Formula	Functional	Remark	Schottky barrier Φ<sub>n</sub> [eV]
HfPt<sub>3</sub>/BeTe (001) interface	ML-r²SCAN with HSE06 band edges	this method failed a lab check	2.0
Ni<sub>4</sub>B<sub>3</sub>/O-terminated diamond (110) interface	ML-r²SCAN with HSE06 band edges	this method failed a lab check	3.3
Ta<sub>2</sub>Si/H-terminated diamond (110) interface	ML-r²SCAN with HSE06 band edges	this method failed a lab check	4.9
RhBi/ZnO (000-1) interface	ML-r²SCAN with HSE06 band edges	this method failed a lab check	0.9
PtSn<sub>2</sub>/ZnO (000-1) interface	ML-r²SCAN with HSE06 band edges	this method failed a lab check	0.4
LaC<sub>2</sub>/GaN (0001) interface	ML-r²SCAN with HSE06 band edges	this method failed a lab check	0.4
ZrRh<sub>3</sub>/AlGaN<sub>2</sub> (10-10) interface	ML-r²SCAN with HSE06 band edges	this method failed a lab check	2.1
Rh<sub>2</sub>P/AlGaN<sub>2</sub> (10-10) interface	ML-r²SCAN with HSE06 band edges	this method failed a lab check	1.9
ErPt3 on c-BN(110)	ML-r²SCAN with HSE06 band edges	this method failed a lab check; 4f levels left out	2.7
Mg<sub>2</sub>Au/diamond (001) interface	ML-r²SCAN with HSE06 band edges	this method failed a lab check	4.5
Pt<sub>3</sub>In/β-Ga<sub>2</sub>O<sub>3</sub> (010) interface	ML-r²SCAN with HSE06 band edges	this method failed a lab check	1.2
ScB<sub>2</sub>/AlGaAs<sub>2</sub> (001) interface	ML-r²SCAN with HSE06 band edges	this method failed a lab check	0.7
InBi/InGaP<sub>2</sub> (001) interface	ML-r²SCAN with HSE06 band edges	this method failed a lab check	1.1
Zr2Ga on Ge(111)	ML-r²SCAN with HSE06 band edges	this method failed a lab check	0.5
Zr2Ga on BAs(110)	ML-r²SCAN with HSE06 band edges	this method failed a lab check	1.3
PdAs<sub>2</sub>/AlN (0001) interface	ML-r²SCAN with HSE06 band edges	this method failed a lab check	2.2
YZn on SiGe(110)	ML-r²SCAN with HSE06 band edges	this method failed a lab check	0.6
ZrVSi/InP (110) interface	ML-r²SCAN with HSE06 band edges	this method failed a lab check	0.3
Pt<sub>3</sub>Zn/Ge (001) interface	ML-r²SCAN with HSE06 band edges	this method failed a lab check	0.7
Zr<sub>5</sub>Ge<sub>3</sub>/GaN (000-1) interface	ML-r²SCAN with HSE06 band edges	this method failed a lab check	0.9
VGe<sub>2</sub>/BAs (001) interface	ML-r²SCAN with HSE06 band edges	this method failed a lab check	1.3
ScPd on InGaAs2(001)	ML-r²SCAN with HSE06 band edges	this method failed a lab check	-0.3
NiGe/AlAs (110) interface	ML-r²SCAN with HSE06 band edges	this method failed a lab check	0.9
Hf<sub>5</sub>Sn<sub>3</sub>/Si (111) interface, with interfacial Sb	ML-r²SCAN with HSE06 band edges	this method failed a lab check	0.4